# Neural-network predictions for known or invented materials

| Formula | Symmetry | Theory | Strongest infrared line's intensity [km/mol] |
|---|---|---|---|
| barium dihydride (BaH2) | P42/mnm | ML-r2SCAN | 2716 |
| CoBiVO5 | Pmc21 | ML-r2SCAN | 1317 |
| Na4Li2Mg3O12 | C2 | ML-PBEsol+U | 935 |
| TiOCl | Pmmn | ML-r2SCAN+U+rVV10 and HSE06 | 1132 |
| Y3NiAlS7 | P63 | ML-r2SCAN and HSE06 | 1063 |
| Br4Ga4I12K3Rb | P-1 | ML-r2SCAN+rVV10 and r2SCAN | 296 |
| AuLaSSrTe2 | Cmcm | ML-r2SCAN+rVV10 and r2SCAN | 367 |
| ZrO(SeO4) | C2/c | ML-r2SCAN and HSE06 | 1855 |
| AlSbTeZn | R3m | ML-r2SCAN+rVV10 and r2SCAN | 346 |
| Cs2NaPO4 | P21/m | ML-r2SCAN | 882 |
| BaNiO6Se2 | Pnma | ML-r2SCAN+U and HSE06 | 1156 |
| Ba2Si3O9 | P42/mnm | ML-PBEsol+U | 2152 |
| Ga3Nb2O12Ta | Cm | ML-r2SCAN | 2924 |
| O6Ta3V | R-3 | ML-r2SCAN+U | 2894 |
| AgAsHfS4 | P-1 | ML-r2SCAN and PBEsol+U | 564 |
| Au2HgO6Ti | Fm-3m | ML-r2SCAN | 6617 |